Predictions of a model fitted to DFT for real and hypothetical materials (not simulated directly):

When amorphous Sc0.8Ta0.2O1.03N0.44 on 4H-SiC is calculated with ML-r2SCAN with hybrid band edges (remark: a learned potential made the glass; this method failed a lab check), the electron barrier height is -0.06 eV. We ran ML-r2SCAN with hybrid band edges on the interface between InO₁.₇₁Mg₀.₁₉ and ML MoSe₂ (remark: a learned potential made the glass; this method failed a lab check) and found that its electron barrier height is -0.92 eV. When the interface between Al₀.₈Ta₀.₂O₁.₀₃N₀.₄₄ and InP is calculated with ML-r2SCAN with hybrid band edges (remark: a learned potential made the glass; this method failed a lab check), the electron barrier height is 2.21 eV. We ran ML-r2SCAN with hybrid band edges on the interface between Ti₀.₈Sc₀.₂O₁.₉ and Ge₇Sn (remark: a learned potential made the glass; this method failed a lab check) and found that its electron barrier height is 1.63 eV. When the interface between Hf₀.₈Sc₀.₂O₁.₉ and ML MoS₂ is calculated with ML-r2SCAN with hybrid band edges (remark: a learned potential made the glass; this method failed a lab check), the electron barrier height is 2.45 eV. We ran ML-r2SCAN with hybrid band edges on the interface between SiₓZr₁₋ₓO₂ (x = 0.6) and ML MoTe₂ (remark: a learned potential made the glass; this method failed a lab check) and found that its electron barrier height is 1.74 eV. We ran ML-r2SCAN with hybrid band edges on the interface between SnₓTi₁₋ₓO₂ (x = 0.6) and ML MoS₂ (remark: a learned potential made the glass; this method failed a lab check) and found that its electron barrier height is -0.22 eV. When amorphous B0.7La0.3O1.5 on GaN is calculated with ML-r2SCAN with hybrid band edges (remark: a learned potential made the glass; this method failed a lab check), the electron barrier height is 3.33 eV. We ran ML-r2SCAN with hybrid band edges on the interface between Si₀.₆Ho₀.₄O₁.₈ and 4H-SiC (remark: a learned potential made the glass; this method failed a lab check; 4f levels left out) and found that its electron barrier height is 1.83 eV. We ran ML-r2SCAN with hybrid band edges on the interface between Ge₀.₇Ac₀.₃O₁.₈₅ and GaAs (remark: a learned potential made the glass; this method failed a lab check) and found that its electron barrier height is 1.07 eV. We ran ML-r2SCAN with hybrid band edges on the interface between Hf₀.₉Zr₀.₁O₁.₇₁N₀.₁₉ and InGaAs₂ (remark: a learned potential made the glass; this method failed a lab check) and found that its electron barrier height is 2.56 eV. We ran ML-r2SCAN with hybrid band edges on amorphous La0.8Si0.2O0.64N0.64 on GaN (remark: a learned potential made the glass; this method failed a lab check) and found that its electron barrier height is 0.83 eV. We ran ML-r2SCAN with hybrid band edges on the interface between Tm₀.₆Ga₀.₄O₁.₅ and 4H-SiC (remark: a learned potential made the glass; this method failed a lab check; 4f levels left out) and found that its electron barrier height is -0.17 eV. We ran ML-r2SCAN with hybrid band edges on the interface between ZrₓHf₁₋ₓO₂ (x = 0.9) and ML WSe₂ (remark: a learned potential made the glass; this method failed a lab check) and found that its electron barrier height is 1.08 eV. When amorphous Mg0.7Al0.3O1.15 on InGaAs2 is calculated with ML-r2SCAN with hybrid band edges (remark: a learned potential made the glass; this method failed a lab check), the electron barrier height is 2.52 eV. When the interface between Ge₀.₆Ga₀.₄O₁.₈ and 4H-SiC is calculated with ML-r2SCAN with hybrid band edges (remark: a learned potential made the glass; this method failed a lab check), the electron barrier height is -0.40 eV. We ran ML-r2SCAN with hybrid band edges on the interface between Y₂O₃ and 3C-SiC (remark: a learned potential made the glass; this method failed a lab check) and found that its electron barrier height is 2.61 eV. We ran ML-r2SCAN with hybrid band edges on amorphous Hf0.7Sc0.3O1.85 on monolayer WS2 (remark: a learned potential made the glass; this method failed a lab check) and found that its electron barrier height is 2.07 eV. When the interface between Ga₀.₇Pr₀.₃O₁.₅ and GaN is calculated with ML-r2SCAN with hybrid band edges (remark: a learned potential made the glass; this method failed a lab check; 4f levels left out), the electron barrier height is 0.86 eV. We ran ML-r2SCAN with hybrid band edges on the interface between Tm₂O₃ and InAlAs₂ (remark: a learned potential made the glass; this method failed a lab check; 4f levels left out) and found that its electron barrier height is 1.63 eV. When the interface between La₀.₆Si₀.₄O₁.₄₆N₀.₁₆ and Si is calculated with ML-r2SCAN with hybrid band edges (remark: a learned potential made the glass; this method failed a lab check), the electron barrier height is 2.17 eV. We ran ML-r2SCAN with hybrid band edges on the interface between P₀.₇Al₀.₃O₂.₂ and ML WS₂ (remark: a learned potential made the glass; this method failed a lab check) and found that its electron barrier height is 2.57 eV. We ran ML-r2SCAN with hybrid band edges on the interface between Hf₀.₉B₀.₁O₁.₉₅ and Ge (remark: a learned potential made the glass; this method failed a lab check) and found that its electron barrier height is 2.79 eV. We ran ML-r2SCAN with hybrid band edges on the interface between Al₀.₆Ga₀.₄O₁.₈Er₀.₂ and 4H-SiC (remark: a learned potential made the glass; this method failed a lab check; 4f levels left out) and found that its electron barrier height is 0.14 eV.